Surrogate-model predictions

Q: What does ML-predicted HSE06 give for the first-neighbour pair formed by the Co_i defect and the C-on-Si substitution in 4H-SiC (remark: shallow levels aren't counted)?
A: The depth of the +2/+1 level below the CBM is 2.03 eV.

Q: What does ML-HSE06 give for Ge replacing an Al atom paired with Li substituting for Al in α-Al2O3?
A: The energy gain upon Ge_Al(+1) + Li_Al(0) → Ge_Al–Li_Al(+1) is 0.45 eV.